Estimates for ideal, clean interfaces

surrogate r²SCAN+rVV10 gives TiB(101) on an AlNbO4(001) substrate (remark: this method failed a lab check: work of separation) a work of separation of 2.05 J/m².
surrogate r²SCAN+rVV10 predicts that LiAlGe(110) on a BaSnO3(100) substrate has a work of separation of 1.91 J/m².
surrogate r²SCAN+rVV10 predicts that Bi2Ru2O7(110) on a Sr3GeO(100) substrate (remark: this method failed a lab check: work of separation) has a work of separation of 2.14 J/m².
surrogate r²SCAN+rVV10 predicts that Cmcm LaRh(001) on I-43d Y2C3(100) has a work of separation of 2.14 J/m².
surrogate r²SCAN+rVV10 predicts that BaBiO3(001) on an AlN(0001)B substrate has a work of separation of 2.44 J/m².
surrogate r²SCAN+rVV10 predicts that LaMg3(100) on a ZrB12(100) substrate has a work of separation of 3.22 J/m².
surrogate r²SCAN+rVV10 predicts that Os(0001) deposited on graphite-structured C(0001) (remark: this method failed its lab check) has a work of separation of 0.59 J/m².
surrogate r²SCAN+rVV10 gives Co2FeAl(110) on a Zr5Si3(10-10) substrate a work of separation of 4 J/m².
surrogate r²SCAN+rVV10 gives P63/mmc Dy(10-10) on Pm-3m SrMg(100) a work of separation of 1.6 J/m².
surrogate r²SCAN+rVV10 gives VNi3(001) on a BaS(100) substrate (remark: this method failed a lab check: work of separation) a work of separation of 1.24 J/m².
surrogate r²SCAN+rVV10 predicts that RuO2(110) on an YP(100) substrate has a work of separation of 1.79 J/m².
surrogate r²SCAN+rVV10 gives Hf5Si3(10-10) on a TiO2(112) [I41/amd] substrate (remark: this method failed a lab check: work of separation) a work of separation of 2.44 J/m².